Machine-learning estimates, not calculations

{"formula": "α-Al2O3", "sg": "R-3c", "case": "one Na atom in an interstitial position immediately neighbouring Be on the Al sublattice", "xc": "ML-HSE06", "binding energy (positive if they attract) (between neutral defects) [eV]": 7.84}
{"formula": "silicon", "case": "F_i-Fe_i complex", "xc": "ML-estimated HSE06", "binding energy (positive if they attract) (Fermi level at the valence band's top) [eV]": -0.18}
{"formula": "2H-MoS2", "sg": "P63/mmc", "case": "nearest-neighbour configuration of Lu substituting for Mo and the O-on-S substitution", "xc": "estimated HSE06", "energy gain upon Lu_Mo(-1) + O_S(0) → Lu_Mo–O_S(-1) [eV]": 0.63}
{"formula": "4H-SiC", "case": "N_C substitutional defect with the In-on-Si substitution as its nearest neighbour", "xc": "ML-estimated HSE06", "defect-pair binding energy for In_Si(-1) + N_C(+1) → In_Si–N_C(0) [eV]": 1.14}
{"formula": "baddeleyite-type HfO2", "case": "As_O-Ta_Hf complex", "xc": "ML-predicted HSE06", "association energy for As_O(+3) + Ta_Hf(+1) → As_O–Ta_Hf(+4) [eV]": -0.36}
{"formula": "HfZrO4", "sg": "Pc", "case": "complex of Cd at a Zr site and Ta replacing a Hf atom, an ordered alloy", "xc": "ML-HSE06", "neutral-state association energy [eV]": 4.03}
{"formula": "tetragonal SrTiO3", "case": "Ta substituting for Sr beside Lu replacing a Ti atom", "xc": "ML-predicted HSE06", "complex binding energy, Lu_Ti(-1) + Ta_Sr(+2) → Lu_Ti–Ta_Sr(+1) [eV]": 0.16}
{"formula": "cubic AlAs", "case": "Al on As's site next to Be on Al's site", "xc": "ML-estimated HSE06", "fixed-charge binding energy (q = -1) [eV]": 0.37}